Source of all values: a machine-learned model estimating the named method's output, not calculations or measurements. Some random noise has been added.

This section concerns the defect in Si made by adding an extra vanadium atom between lattice sites to a monovacancy with three B substituted in its first shell, whose interstitial detachment energy (cost of moving the added interstitial far from the cluster, all species neutral) in ML-HSE06 is 3.4 eV.
For the interfacial segregation energy (energy at the preferred interface site, taking the semiconductor interior as zero) for the Pt2Si/Si(111) interface with one Cu atom in an interstitial position (remark: an idealized interface), the ML-r2SCAN value is -1.3 eV.
The entry for the La_Si substitutional defect and a vacancy on the N sublattice in adjacent positions in the Si3N4 (P63/m) lattice records the ML-HSE06 pair stabilization energy (energy saved by combining two neutral defects into a neutral complex) as 5.31 eV.
We report the ML-HSE06 defect-pair binding energy (all species neutral, positive for attraction) for an extra W atom on the monolayer and a single S atom replacing Se in adjacent positions in the monolayer MoSe2 lattice as -1.88 eV.
ML-r2SCAN predicts the interfacial segregation energy for an interstitial vanadium atom at the BaSi6 (relaxed from COD 8103027)/Si(001) interface (remark: an idealized interface) to be -1.1 eV.
If you need the segregation energy per dopant atom for the YTe/SiGe(110) interface with one vanadium atom in an interstitial position (remark: an idealized interface), ML-r2SCAN gives -0.91 eV.
With ML-r2SCAN+rVV10, the relaxed work of separation (impurity left on the energetically preferred surface) for Bi(0001) on ruthenium diboride-type OsB2(110) with 3.0 atoms of Si per square nanometre between them (remark: this method has passed no lab check, and failed one on pairs that react) is 0.9 J/m2.
When one Nb atom in an interstitial position at an interface site in the La (fcc)/Ge(001) stack (remark: an idealized interface) is treated with ML-r2SCAN, the segregation energy (best interface site versus semiconductor bulk, negative values favour pile-up) is -2.43 eV.
The ML-r2SCAN number for the separation energy per unit area (after relaxation, impurity kept on the side that minimizes the energy) of Pd(111) in contact with baddeleyite-type ZrO2(111) across an interface containing a sheet density of 3.0e14 Cl atoms per cm² (remark: not checked against measurements) is about 0.1 J/m².
ML-r2SCAN+rVV10 work of adhesion (energy per area to part the interface into relaxed surfaces, leaving the impurity where the energy is lower) for Rh(111) bonded to Sr-ended SrHfO3(101) (orthorhombic perovskite structure) with 3.0e14 Cr atoms per square centimetre in between (remark: this method failed a lab check: a work of adhesion's change between two substrates): 2.11 J/m2.
For the 1NN complex of one Nb atom in an interstitial position with a single Sb atom replacing P in zinc-blende InP, we find the ML-HSE06 neutral complex binding energy to be about 0.40 eV.
Within the ML-r2SCAN approximation, the interface segregation energy (lowest-energy interface site minus semiconductor bulk site) for the C interstitial in the interfacial region of amorphous Sn0.6Zn0.4O1.6/Si(001) (remark: an idealized interface; a learned potential made the glass) takes the value -0.38 eV.
